{"compound": "GdMgF5", "space_group": "C2/c, no. 15", "system": "(010) surface", "method": "ML-r²SCAN", "E_ads(F) from r2SCAN [eV]": 1.90}
{"compound": "amorphous Bi0.07Se0.77S0.16", "method": "ML-r²SCAN+rVV10", "remark": "a learned potential made the glass", "density [g cm⁻³]": 4.15}
{"compound": "Sr3Zn", "space_group": "P4/mmm, no. 123", "method": "ML-r²SCAN", "rigidity modulus [GPa]": 11.0}
{"compound": "Co2Mg7", "space_group": "P-31m", "method": "ML-HSE06", "estimated band gap [eV]": 0.00}
{"compound": "junction between MgSSe (Se content 18.75%) and GaP, (110) orientation, at the in-plane lattice constant of GaAs", "method": "ML-HSE06 + spin-orbit coupling", "remark": "this method failed a lab check", "Ev(MgS0.8125Se0.1875) - Ev(GaP) [eV]": -1.99}
{"compound": "Ga3AlSb4", "space_group": "P-43m, no. 215", "system": "Fe substituting for Ga (Fe_Ga)", "method": "ML-r²SCAN+rVV10 with HSE06 band edges", "remark": "further charges may be stable", "(−/0) CTL above the VBM [eV]": 0.28}
{"compound": "Sc5Hf5As6", "space_group": "Amm2, no. 38", "method": "ML-r²SCAN", "estimated band gap [eV]": 0.00}
{"compound": "Al(111) on YVO4(110) (zircon structure)", "method": "ML-r²SCAN+rVV10 with HSE06 band edges", "Schottky barrier height for electrons [eV]": 0.27}
{"compound": "TlAuO3", "space_group": "R-3c, no. 167", "method": "ML-HSE06", "remark": "without LO-TO splitting", "top zone-centre optical mode [cm^-1]": 630}
{"compound": "CaEuFeSnCl8", "space_group": "P4/nmm, no. 129", "method": "ML-G0W0 with spin-orbit coupling", "estimated band gap [eV]": 2.54}
{"compound": "Pd2VGa", "space_group": "Pmm2, no. 25", "system": "(311) surface", "method": "ML-GGA-PBEsol", "vacuum work function [eV]": 4.60}
{"compound": "amorphous Ge0.24Te0.26Se0.5", "method": "ML-r²SCAN+D3", "remark": "a learned potential made the glass", "energy of formation (E_form) [eV atom⁻¹]": -0.08}
{"compound": "Pd3GeTe5", "space_group": "P31m", "system": "(0001) surface", "method": "ML-RPBE", "E_ads(H) from RPBE [eV]": 0.17}
{"compound": "Na3Hf2ZrAg9S12", "space_group": "P21/c", "method": "ML-HSE06", "estimated band gap [eV]": 2.13}
{"compound": "In3GeS3", "space_group": "R-3, no. 148", "system": "(0001) surface", "method": "ML-r²SCAN+rVV10", "vacuum work function [eV]": 4.75}
{"compound": "Sc3Mn2Al3Ir4", "space_group": "P-3m1, no. 164", "method": "ML-r²SCAN", "ΔEf [eV atom⁻¹]": -0.86}